Neural-network predictions for real and hypothetical materials (not first-principles results)

Within ML-hybrid DFT (HSE06), Cs3VO(ZrO3)(O2)2 [Cm, #8] is found to have an estimated band gap of 4.49 eV.